Ta4O5N3 in #25 by ML-r2SCAN meta-GGA → shear modulus 94 GPa
Pu3Ta2Si2B in #12 by ML-r2SCAN meta-GGA → shear modulus 66 GPa